ML estimates for known or invented materials.

Task: estimate the ML-r²SCAN result for Y21.5Si9.6Mg8.8O60.2 glass (remark: a learned potential made the glass).
Answer: estimated E_gap (incl. tail states) 4.28 eV